| compound | space group | theory | electron polaron effective mass [m_0] |
|---|---|---|---|
| Ca3 Cl3 P1 | Pm-3m | ML-r2SCAN+rVV10 and r2SCAN | 0.68 |
| MgGa2S4 | R-3m | ML-r2SCAN+rVV10 and r2SCAN | 0.250 |
| B1 Bi1 O3 | R3m | ML-r2SCAN | 0.80 |
| Ag1 S2 Tl3 | Ibam | ML-r2SCAN | 0.366 |
| Cu1 K2 P2 Sc1 | P-4m2 | ML-r2SCAN | 1.22 |
| Al3 Hf3 Mg7 Se14 | P1 | ML-r2SCAN | 1.45 |
| Ag1 In1 Se4 Si1 | I-4 | ML-r2SCAN | 0.214 |
| Au3 Ba1 Ga1 S4 | C222$_{1}$ | ML-r2SCAN | 0.50 |
| Ca3GeO | Pnma | ML-r2SCAN | 0.170 |
| Ba3 Ga2 N4 | Pnna | ML-r2SCAN | 0.50 |
| B1 Ge1 Mn1 O5 | P-1 | ML-r2SCAN | 4.1 |
| Au3 Ga5 S6 Se3 | P-1 | ML-r2SCAN | 0.306 |
| Au3 Bi4 La1 O12 | Im-3 | ML-r2SCAN | 1.21 |
| Br24 Ca3 In12 P1 | Cm | ML-r2SCAN+rVV10 and r2SCAN | 2.37 |
| CHLiO$_{2}$ | C2/c | ML-r2SCAN+rVV10 and r2SCAN | 11.5 |
| Ca2Nb2O7 | C2/m | ML-r2SCAN | 9.9 |